amorphous Ge26As23Se24Te27 | ML-HSE06 (remark: a learned potential made the glass) | estimated band gap excluding tail states 1.58 eV
non-crystalline Se0.56Ge0.18In0.15Te0.11 | ML-HSE06 (remark: a learned potential made the glass) | estimated band gap excluding tail states 2.00 eV
non-crystalline Ga0.33Al0.28Ta0.28Si0.11O1.84 | ML-HSE06 (remark: a learned potential made the glass) | estimated bandgap energy with band tails included 4.92 eV
non-crystalline Te0.66Sb0.25Ge0.09 | ML-HSE06 (remark: a learned potential made the glass) | estimated band gap excluding tail states 1.17 eV
amorphous Ge13Ga8Se65S14 | ML-HSE06 (remark: a learned potential made the glass) | estimated band gap excluding tail states 2.18 eV
amorphous Si50Sc32Al18 oxide | ML-HSE06 (remark: a learned potential made the glass) | estimated bandgap energy with band tails included 5.59 eV
non-crystalline Se0.78Si0.16S0.06 | ML-r2SCAN+D3 (remark: a learned potential made the glass) | estimated band gap excluding tail states 1.88 eV
amorphous Si82Al18 oxynitride with 20% N | ML-HSE06 (remark: a learned potential made the glass) | estimated bandgap energy with band tails included 5.04 eV
amorphous Ge oxynitride with 37% N | ML-HSE06 (remark: a learned potential made the glass) | estimated bandgap energy with band tails included 3.31 eV
amorphous Si48Al33La19 oxynitride with 36% N | ML-r2SCAN (remark: a learned potential made the glass) | estimated bandgap energy with band tails included 3.16 eV
non-crystalline Y0.36Si0.32Al0.32O1.66 | ML-r2SCAN (remark: a learned potential made the glass) | estimated bandgap energy with band tails included 4.53 eV
amorphous La47Y30Si23 oxide | ML-HSE06 (remark: a learned potential made the glass) | estimated bandgap energy with band tails included 5.25 eV
non-crystalline S0.3Te0.25Si0.24Ge0.21 | ML-r2SCAN+D3 (remark: a learned potential made the glass) | estimated band gap excluding tail states 1.60 eV
non-crystalline silicon strontium oxynitride (Sr/(Si+Sr) = 0.34, N/(N+O) = 0.17) | ML-HSE06 (remark: a learned potential made the glass) | estimated bandgap energy with band tails included 4.46 eV
amorphous As8Ge9Si3Te80 | ML-r2SCAN+D3 (remark: a learned potential made the glass) | estimated band gap excluding tail states 0.95 eV
amorphous As83Sr17 oxynitride with 19% N | ML-r2SCAN (remark: a learned potential made the glass) | estimated bandgap energy with band tails included 2.67 eV